According to ML-r2SCAN+rVV10, the Cu(111)/Ti-terminated 312 MAX-type Ti$_{3}$SiC$_{2}$(0001) interface (remark: this method failed a lab check) has a W$_{sep}$ of 4.22 J m-2. According to ML-r2SCAN+rVV10 with HSE06 band edges, monoclinic Ca$_{3}$V$_{2}$O$_{8}$(100)/β-Lu$_{2}$Si$_{2}$O$_{7}$(110) has a band offset VBM(Ca$_{3}$V$_{2}$O$_{8}$) − VBM(Lu$_{2}$Si$_{2}$O$_{7}$) of 0.11 eV. At the ML-HSE06 level, V$_{9}$Cr$_{3}$SiSn$_{4}$ (#225) shows a predicted electronic band gap of 0.00 eV. At the ML-r2SCAN+rVV10 level, Y4MnGe2As2Se4 (P4mm) shows a compression modulus of 80 GPa.